Machine-learning estimates for materials that may not exist (not calculations)

Compound; Symmetry; Functional; Remark; Result
LaScO3/LaLuO3 interface, coherently strained to (001)-oriented Ba0.5Sr0.5Zr0.25Hf0.75O3; -; an ML model of a dielectric-dependent hybrid + SOC; this method failed a lab check; conduction band offset of LaLuO3 with respect to LaScO3 0.81 eV
SrCaNd4Pd2O10; P4/mbm; ML-r2SCAN meta-GGA; -; low-frequency dielectric constant 25.3
YRhO3; R-3; ML-r²SCAN+U; -; electron effective mass m* 2.60 m_0
amorphous As66Y34 oxide; -; ML-r2SCAN meta-GGA; a learned potential made the glass; energy of formation per atom -2.49 eV/atom